Estimated by a model fitted to DFT

formula; theory; remark; W_sep [J m⁻²]
tetragonal Mo5Si3(110)/cubic Co2MnSi(110); ML-predicted r²SCAN+rVV10; -; 4
Cu3Au(111) on BeO(11−20) (wurtzite structure); ML-predicted r²SCAN+rVV10; this method failed a lab check: a work of adhesion's change between two substrates; 0.68
cubic RuAl(100)/hexagonal K3Bi(10-11); ML-predicted r²SCAN+rVV10; this method failed a lab check: work of separation; 1.62
tetragonal Pt2Si(100)/tetragonal TiAl(110); ML-predicted r²SCAN+rVV10; -; 3.72
body-centered cubic W(110)/trigonal CaMg2N2(0001); ML-predicted r²SCAN+rVV10; this method failed a lab check: work of separation; 1.31
cubic V3Ge(100)/cubic NiAl(110); ML-predicted r²SCAN+rVV10; -; 3.38
Cmcm TiSi2(010) on P-43m Cu3NbSe4(100); ML-predicted r²SCAN+rVV10; this method failed a lab check: work of separation; 1.48
trigonal Pr2O3(0001)/orthorhombic CaCl2(010); ML-predicted r²SCAN+rVV10; -; 0.63
Fm-3m Ca(100) on I4/mmm TaNi2(110); ML-predicted r²SCAN+rVV10; -; 2.38
rhombohedral Sb(0001)/cubic Fe(110); ML-predicted r²SCAN+rVV10; -; 1.76
tetragonal TaO2(110)/cubic Fe(110); ML-predicted r²SCAN+rVV10; -; 2.35
Pm-3m HfIr3(111) on P4/mmm FePt(101); ML-predicted r²SCAN+rVV10; -; 4.87